Estimates, from a fitted model

For each compound: ML-estimated thermionic work function [eV]; ML-estimated bulk modulus B [GPa]; ML-estimated thermal conductivity [W/(m K)]; ML-estimated tensile modulus [GPa]; ML-estimated polycrystalline shear modulus [GPa]
BrTbTe 4.7 25.5 1.45 36.7 15
Bi1.8Sb0.2Te1.85Se1.15 5.1 41.3 0.81 49.5 20
IMn 4.1 21.9 1.72 28.6 11
La0.98Pr0.02B6.09 (Pm-3m, no. 221) 2.8 173 99 294 120
Hf0.96Pd0.04 4.1 108 16.3 111 42
Fe0.97Co0.03 (P63/mmc, no. 194) 4.7 159 65 207 80
Zn0.95Hg0.05Se 5.2 62 4.89 73 28
Au6La 4.5 118 26.7 75 26